Approximate values: calculated results with some random noise added.

Using approximate DFT (r2SCAN), we find that the transition level above valence band (+6/+4) for a complex of a nitrogen-for-oxygen substitution and hydrogen in an interstitial position in bixbyite indium oxide (remark: N_O–H_i(+6) is lower with its parts further apart; N_O–H_i(+6) may not be converged; N_O–H_i(+4) may not be converged; the host may rearrange around N_O–H_i(+6)) is about -0.4 eV.
For a complex of a boron-for-gallium substitution and a scandium-for-gallium substitution in wurtzite gallium nitride (P6_3mc), the approximate hybrid DFT (HSE06) binding energy (positive if they attract) (B_Ga(0) + Sc_Ga(0) → B_Ga–Sc_Ga(0)) is about 0.52 eV.
For the segregation energy (from the interior of GaN) of interfacial N-site As in the AlN/GaN(0001) heterostructure (2.85×10¹⁴ cm⁻²), approximate hybrid DFT (HSE06) yields about 0.0 eV.
Turning to Cl_i at the GaAs/Ge(110) heterointerface (1.46×10¹⁴ cm⁻²), the approximate DFT (r2SCAN) segregation energy (from the interior of Ge) amounts to -0.40 eV.
The short answer is that the approximate r2SCAN+rVV10 with HSE06 band edges electron barrier for c-BN (110) covered by TbMg (110) (remark: this method failed a lab check: a barrier's change between two metals on one substrate; 4f levels left out) is 2.7 eV.
We report the approximate DFT (r2SCAN) segregation energy (from the interior of Ge) for C_Ge or C_Si at the Si0.5Ge0.5/Ge(001) heterointerface (1.55×10¹⁴ cm⁻²) (remark: the alloy is an ordered stand-in) as about -0.2 eV.
The approximate PBE0 functional places the transition level above valence band (+1/0) for a complex of a fluorine-for-oxygen substitution and a vacant hafnium site in monoclinic hafnium oxide (P2_1/c) (remark: the host may rearrange around F_O–v_Hf(+1); the host may rearrange around F_O–v_Hf(0)) at about 2.0 eV.
In this work, the top of the highest hop in which the guest moves for the germanium–vacancy pair moving on the gallium sublattice in zinc-blende gallium phosphide (doubly negative) at the approximate hybrid DFT (HSE06) level is 2.81 eV.
The approximate DFT (r2SCAN) value of the binding energy (positive if they attract) (Ge_Y(-1) + Si_Y(-1) → Ge_Y–Si_Y(-2)) for a complex of a germanium-for-yttrium substitution and a silicon-for-yttrium substitution in cubic yttrium oxide (Ia-3) is about 1.1 eV.
With the approximate hybrid DFT (HSE06) functional, the segregation energy (from the interior of Ge) for Si in place of Ge at the interface of GaAs on Ge(001) (1.55×10¹⁴ per cm²) works out to about 0.0 eV.
Based on approximate DFT (r2SCAN), the migration barrier (within the (1 0 0) plane) for Br_i migration in monoclinic hafnium oxide (singly negative) (remark: The r2SCAN search in 240 sites also met a path whose top is at only about 1.2 eV) is estimated at 1.67 eV.
